Surrogate-model predictions for possibly hypothetical materials (not calculations):

Calculations on Ag3GaTe4 (R3m) with ML-r2SCAN+rVV10 yield an interband ε2 at 1 eV of 12.8.